Estimates, from a fitted model

# ML-estimated band gap energy [electron-volts]
Zr0.95Ti0.05S2 [P-3m1]: 1.64
RbLiAs2S4: 2.19
CaCl2O6: 7.60
aluminum iridium sulfide Al32Ir6S21: 1.83
rubidium cobalt sulfide RbCoS2: 1.19
InCuSe0.63S1.37: 1.30
Cr3S4Si2Te3: 0.96
CsGe5BS12: 3.07
Mg3Sb1.76Bi0.24: 0.54
neodymium silver copper selenide NdAg0.15Cu0.85Se2 [P2_1/c, monoclinic]: 1.65
indium sodium selenide In1.65Na0.36Se2.64: 1.90
Cs3Sb2I8.28F0.72 [P-3m1]: 1.97
zinc copper selenide Zn0.9Cu0.1Se: 2.13
gadolinium yttrium vanadium oxide GdY6V3O18: 3.20
potassium gallium tin selenide K2Ga3SnSe6: 2.04
Nd2S1.8O1.2: 3.22